Crystal & Space group & System & Functional & Remark & Result \\
\hline
orthorhombic CdCu2GeTe4 & Pmn21 & - & ML-r²SCAN+rVV10 & - & shear modulus G 21.9 GPa \\
Mg3Cr3(PSe4)4 & P-1 & - & ML-r²SCAN+U & - & effective hole mass 4.0 mₑ \\
face-centered cubic platinum(100) grown on cubic SiC2N4(110) & - & - & ML-r²SCAN+rVV10 & this method failed a lab check & W_sep 0.93 J/m2 \\
orthorhombic BeCaGeO4 & Pnma & - & ML-r²SCAN+rVV10 & - & average LTC at room temperature excluding isotope scattering, from r2SCAN Boltzmann transport calculations 10.6 W m⁻¹ K⁻¹ \\
tetragonal Al18Si24Te19 & I4/mmm & neutral Te vacancy, Te-rich & ML-r2SCAN meta-GGA & - & formation energy E_f 2.37 eV \\
tetragonal BeCr2Si & I4/mmm & neutral Si vacancy, Si-rich & ML-r2SCAN meta-GGA & - & formation energy E_f 2.71 eV \\
BaAg2Zn3 & P6/mmm & - & ML-r2SCAN meta-GGA & - & estimated energy band gap 0.00 eV \\
hexagonal AlAs3In2 & P63mc & (11-20)-oriented surface & ML-r²SCAN+rVV10 & - & ionization potential 5.30 eV \\